ML-r2SCAN+rVV10 with HSE06 band edges gives a rock-salt LiF(100)/trigonal BaSb2O6(11-20) heterostructure a conduction band offset of LiF with respect to BaSb2O6 of 5.10 eV.
ML-r2SCAN+rVV10 with HSE06 band edges gives an orthorhombic InPO4(011)/tetragonal ZnSiAs2(110) heterostructure a conduction band offset of InPO4 with respect to ZnSiAs2 of -0.38 eV.
ML-r2SCAN+rVV10 with HSE06 band edges predicts that a cubic AlSb(111)A/orthorhombic CsO(010) heterostructure has a conduction band offset of AlSb with respect to CsO of -0.75 eV.
ML-r2SCAN+rVV10 with HSE06 band edges predicts that a cubic Rb2Se(110)/half-Heusler LiAlSi(110) heterostructure has a conduction band offset of Rb2Se with respect to LiAlSi of 0.00 eV.
ML-r2SCAN+rVV10 with HSE06 band edges gives F-43m NbFeSb(110) on Fm-3m CaO(100) a conduction band offset of NbFeSb with respect to CaO of -1.04 eV.
ML-r2SCAN+rVV10 with HSE06 band edges gives P42/mnm Bi2MgO6(110) on R-3m Sb2Te3(0001) a conduction band offset of Bi2MgO6 with respect to Sb2Te3 of -0.91 eV.
ML-r2SCAN+rVV10 with HSE06 band edges gives a SiO2(001) (P41212)/orthorhombic antiperovskite Ca3AsN(100) heterostructure a conduction band offset of SiO2 with respect to Ca3AsN of 0.98 eV.
ML-r2SCAN+rVV10 with HSE06 band edges predicts that a trigonal SnS2(0001)/cubic MgS(100) heterostructure has a conduction band offset of SnS2 with respect to MgS of -2.86 eV.
ML-r2SCAN+rVV10 with HSE06 band edges predicts that a stannite Cu2CdSnTe4(001)/delafossite CuCrO2(1-102) heterostructure has a conduction band offset of Cu2CdSnTe4 with respect to CuCrO2 of -1.61 eV.
ML-r2SCAN+rVV10 with HSE06 band edges gives a monoclinic BiO2(111)/monoclinic ZnSiO3(110) heterostructure a conduction band offset of BiO2 with respect to ZnSiO3 of -2.89 eV.
ML-r2SCAN+rVV10 with HSE06 band edges gives P63mc PbI2(0001) [4H polytype] on I-42d MgGeP2(001) a conduction band offset of PbI2 with respect to MgGeP2 of -1.10 eV.
ML-r2SCAN+rVV10 with HSE06 band edges gives a cubic PbTiO3(110)/cubic Ga(100) heterostructure, fit 2 a conduction band offset of PbTiO3 with respect to Ga of -0.70 eV.
ML-r2SCAN+rVV10 with HSE06 band edges predicts that a cubic AlSb(110)/orthorhombic CaZrO3(010) heterostructure has a conduction band offset of AlSb with respect to CaZrO3 of -0.39 eV.
ML-r2SCAN+rVV10 with HSE06 band edges gives a β-NaN3(01-12)/perovskite GdGaO3(001) heterostructure (remark: 4f levels left out) a conduction band offset of NaN3 with respect to GdGaO3 of -0.52 eV.
ML-r2SCAN+rVV10 with HSE06 band edges gives a cubic SrF2(111)/tetragonal SrWO4(101) heterostructure, fit 2 a conduction band offset of SrF2 with respect to SrWO4 of 1.01 eV.
ML-r2SCAN+rVV10 with HSE06 band edges gives a monoclinic ZrO2(11-1)/cubic RbBr(100) heterostructure a conduction band offset of ZrO2 with respect to RbBr of -0.55 eV.